These calculated values have been blurred a little, so none is exact

- low quartz (SiO2), Hf_Si-K_i complex: approximate HSE06 (remark: the host may rearrange around Hf_Si–K_i(-1); the host may rearrange around K_i(-1)) energy released by the reaction Hf_Si(0) + K_i(-1) → Hf_Si–K_i(-1) 0.99 eV
- monoclinic HfO2, barium in place of one hafnium atom paired with calcium in place of one hafnium atom: approximate HSE06 (remark: the host may rearrange around Ba_Hf–Ca_Hf(-2); the host may rearrange around Ba_Hf(0)) binding energy (attraction positive) for Ba_Hf(0) + Ca_Hf(-2) → Ba_Hf–Ca_Hf(-2) 1.32 eV
- silicon, As occupying one Si site next to interstitial C: approximate HSE06 E_B (neutral) 0.96 eV
- monoclinic ZrO2, complex of substitutional N on the O site and substitutional Ca on the Zr site at nearest-neighbour separation: approximate HSE06 (remark: the host may rearrange around Ca_Zr–N_O(0)) pair binding energy (Ca_Zr(-2) + N_O(+2) → Ca_Zr–N_O(0)) 0.9 eV
- hexagonal GaN, one Sc atom in place of a host Ga atom adjacent to the Li_i defect: approximate HSE06 binding energy with the Fermi level at mid-gap -0.41 eV
- wurtzite AlN, Ti occupying one Al site directly beside a single Be atom replacing Al: approximate HSE06 binding energy (positive if they attract) (Be_Al(0) + Ti_Al(+1) → Be_Al–Ti_Al(+1)) 0.22 eV